Surrogate-model predictions

Task: estimate the ML-predicted r²SCAN result for P migration by the vacancy mechanism in Al2O3 in R-3c (corundum, on O's site, paired with a vacancy of O, charge +1).
Answer: migration barrier 2.66 eV

Task: estimate the surrogate HSE06 result for the Cu_i–Mg_Si center in alpha-quartz SiO2 in P3221, #154 (remark: shallow levels aren't counted).
Answer: charge-state transition level (2+/+) referenced to the VBM 0.37 eV

Task: estimate the ML-HSE06 result for Al on Hf's site next to Be on Hf's site in monoclinic HfO2 in P21/c (remark: shallow levels aren't counted).
Answer: charge-state transition level (-/3-) referenced to the VBM 1.99 eV

Q: What does ML-r²SCAN give for tantalum hopping between interstitial positions in 4H-SiC (q=+2)?
A: The migration barrier is 2.15 eV.